Estimates from a network trained on simulations for possibly hypothetical materials (not simulated directly)

ML-r²SCAN predicts that As30 B28 Ni1 Si4 [R3m] has a static relative permittivity of 11.5. ML-r²SCAN gives La2PdSiO6 [Pbca] a static relative permittivity of 14.4. ML-r²SCAN predicts that Cu1 O1 S1 Sc1 [R-3m] has a static relative permittivity of 20.0. ML-r²SCAN and r²SCAN+rVV10 predicts that NaZnN [P63/mmc] has a static relative permittivity of 12.1. ML-r²SCAN0 gives potassium hexafluoroplumbate [P-3m1] a static relative permittivity of 7.3. ML-r²SCAN predicts that Ag1 La5 S8 [I-4] has a static relative permittivity of 24.8. ML-PBEsol+U predicts that F6 Na1 Sr1 Tl1 [P-31c] has a static relative permittivity of 7.1. ML-r²SCAN and r²SCAN+rVV10 gives Pr1 S6 Tm3 [P2₁/m] a static relative permittivity of 14.9. ML-r²SCANh gives C3 F8 N6 Sr7 [Aea2] a static relative permittivity of 8.4. ML-r²SCAN predicts that Bi1 O6 Sb1 Sc2 [R3] has a static relative permittivity of 22.0. ML-r²SCAN predicts that calcium metavanadate [P-3] has a static relative permittivity of 17.9. ML-r²SCAN and r²SCAN+rVV10 gives Al1 Ga2 S2 Se2 [Pnnm] a static relative permittivity of 9.1.